Surrogate-model predictions

Within surrogate DFT-HSE06, C on Si's site next to Lu on Ge's site in zinc-blende SiGe (F-43m) (an ordered alloy) (remark: shallow levels aren't counted) is found to have a (0/+) charge transition level above the VBM of 0.12 eV.
A Ti substitutional on Ga next to a H interstitial in CuAu-I ordered InGaAs2 (P-4m2) (an ordered alloy) was studied in surrogate DFT-HSE06 (remark: shallow levels aren't counted), where its (0/2+) charge transition level above the VBM equals 0.47 eV.
Within ML-predicted DFT-HSE06, an As-on-Ga antisite next to a Sc substitutional on Ga in GaAs (gallium arsenide) is found to have a binding energy of the complex (As_Ga× + Sc_Ga× ⇌ (As_Ga–Sc_Ga)×, positive means attraction) of 0.12 eV.
Ge on In's site next to interstitial Li in bixbyite In2O3 (Ia-3) was studied in ML-DFT-HSE06, where its binding energy of the complex (Ge_In• + Li_i• ⇌ (Ge_In–Li_i)••, positive means attraction) equals -0.17 eV.
Hf on Zn's site next to Ta on Zn's site in wurtzite ZnO (P63mc) was studied in ML-predicted DFT-HSE06, where its binding energy of the complex (neutral pair from neutral constituents, positive means attraction) equals -0.75 eV.
A Br substitutional on N next to a missing Ga atom in GaN (gallium nitride) was studied in surrogate DFT-HSE06 (remark: shallow levels aren't counted), where its (−/0) charge transition level above the VBM equals 1.67 eV.
Within ML-estimated DFT-r2SCAN, migration of the F interstitial in TaC (tantalum carbide) (Fm-3m) (rock-salt) is found to have a migration barrier of 1.43 eV.
Nb on Al's site next to interstitial O in rhombohedral LaAlO3 (R-3c) was studied in ML-predicted DFT-HSE06, where its binding energy of the complex (Nb_Al•• + O_i× ⇌ (Nb_Al–O_i)••, positive means attraction) equals 0.18 eV.
Si at a substitutional site next to a Cu interstitial in C (carbon) (Fd-3m) was studied in estimated DFT-HSE06, where its binding energy of the complex (Si_C× + Cu_i• ⇌ (Si_C–Cu_i)•, positive means attraction) equals 0.09 eV.
Migration of the Co interstitial in AlAs (aluminum arsenide) (+1 charge state) was studied in ML-predicted DFT-r2SCAN, where its migration barrier equals 0.59 eV.
A Te substitutional on O next to a Ni interstitial in monoclinic hafnium oxide (P2_1/c) was studied in estimated DFT-HSE06, where its binding energy of the complex (Te_O•••••• + Ni_i•• ⇌ (Te_O–Ni_i)••••••••, positive means attraction) equals -1.91 eV.
Within estimated DFT-r2SCAN, migration of the C interstitial in InP (indium phosphide) (-2 charge state) is found to have a migration barrier of 1.25 eV.
Within ML-DFT-HSE06, a Ca substitutional on W next to an O substitutional on Se in 2H-tungsten diselenide is found to have a binding energy of the complex (Ca_W× + O_Se× ⇌ (Ca_W–O_Se)×, positive means attraction) of 1.1 eV.
Within ML-DFT-HSE06, an Al substitutional on Zr next to an As substitutional on O in HfZrO4 (HZO) (Pc) (an ordered alloy) (remark: shallow levels aren't counted) is found to have a (2+/4+) charge transition level above the VBM of 2.17 eV.
Migration of the C interstitial in ZnSe (zinc selenide) (neutral) was studied in ML-estimated DFT-r2SCAN, where its migration barrier equals 1.06 eV.
A Fe substitutional on Ga next to a Li interstitial in GaP (gallium phosphide) was studied in estimated DFT-HSE06, where its binding energy of the complex (neutral pair from neutral constituents, positive means attraction) equals 1.99 eV.
An Ag substitutional on Si next to an Al substitutional on C in 4H-silicon carbide was studied in estimated DFT-HSE06, where its binding energy of the complex (Ag_Si′ + Al_C′ ⇌ (Ag_Si–Al_C)′′, positive means attraction) equals 1.17 eV.
Migration of the Ga_Au–v_Au pair in Au (gold) was studied in estimated DFT-r2SCAN, where its migration barrier equals 0.43 eV.
A Mg substitutional on Sn next to a Zn substitutional on Sn in rutile tin dioxide (P4_2/mnm) was studied in ML-estimated DFT-HSE06, where its binding energy of the complex (Fermi level at the conduction band minimum, positive means attraction) equals -1.52 eV.
Migration of the Mn interstitial in ZrO2 (zirconia) (P2_1/c) (monoclinic, +1 charge state) was studied in ML-DFT-HSE06, where its migration barrier equals 2.86 eV.
Migration of the Ga_O–v_O pair in Y3Al5O12 (YAG) (Ia-3d) (garnet, +1 charge state) was studied in ML-predicted DFT-r2SCAN, where its migration barrier equals 2.58 eV.
A B substitutional on Si next to a K substitutional on Si in alpha-quartz silica (P3_221) was studied in ML-DFT-HSE06 (remark: shallow levels aren't counted), where its (3−/2−) charge transition level above the VBM equals 4.22 eV.
Migration of the Cd interstitial in LiTaO3 (lithium tantalate) (R3c) (rhombohedral, neutral) was studied in ML-DFT-r2SCAN, where its migration barrier equals 0.9 eV.
Migration of the Zr interstitial in Si (silicon) (+2 charge state) was studied in ML-DFT-HSE06, where its migration barrier equals 1.92 eV.